| Formula | Space group | Theory | Remark | Estimated energy gap [eV] |
|---|---|---|---|---|
| TiInPd4Au2 | C2 | ML-HSE06 hybrid DFT | - | 0.00 |
| BaLa4Si3O13 | Cm | ML-HSE06 hybrid DFT | - | 6.37 |
| MgGe2O5 | Cmcm | ML-HSE06 hybrid DFT | - | 4.51 |
| Gd2Ni12As7 | P4/nmm | ML-HSEsol | - | 0.00 |
| SrCaMg3ZnAs4 | Pc | ML-HSE06 hybrid DFT | - | 1.71 |
| InGaMoO6 | P42nm | ML-HSE06 hybrid DFT | - | 2.46 |
| CaYBO4 | Cmcm | ML-DD-r²SCANH with spin-orbit coupling | - | 6.84 |
| SrBi3CuS6 | Pmc21 | ML-GW (G₀W₀@HSE06) | - | 1.35 |
| NdRhO3 | Pnma | ML-HSE06 hybrid DFT | 4f levels left out | 2.27 |
| BaNiTa2O8 | C2/m | ML-HSE06 hybrid DFT | - | 2.56 |
| Cu2ZnSnS2O2 | C2 | ML-HSE06 hybrid DFT | - | 0.84 |
| Dy2NF3 | P42/mcm | ML-HSE06 hybrid DFT | 4f levels left out | 3.81 |
| RuPdSb2 | P-3m1 | ML-HSE06 hybrid DFT | - | 0.00 |
| Tl2InAlTe4 | P4/nbm | ML-HSE06 hybrid DFT | - | 1.03 |
| ordered Mg0.2Zn0.8Te0.8S0.2 | Imm2 | ML-GW (G₀W₀@r²SCAN) | - | 2.75 |
| Fr2PtCl6 | Fm-3m | ML-HSE06 hybrid DFT | - | 3.28 |
| argyrodite Ag7PS6 | - | ML-HSE06 hybrid DFT | - | 1.97 |
| Sn9Se7 | P1 | ML-HSE06 hybrid DFT | - | 0.39 |
| LaYMgO4 | P4/nmm | ML-HSE06 hybrid DFT | - | 4.12 |
| Mn3CeTe6 | R3 | ML-HSE06 hybrid DFT | - | 0.00 |
| La3YSc3Se8 | R-3m | ML-GW (G₀W₀@HSE06) | - | 0.13 |
| MnBiSe | P213 | ML-HSE06 hybrid DFT | - | 0.00 |
| FrCl8 | C2/m | ML-HSE06 hybrid DFT | - | 0.75 |
| Hg7Mg4Ca13As16 | P3m1 | ML-G0W0 with spin-orbit coupling | - | 0.81 |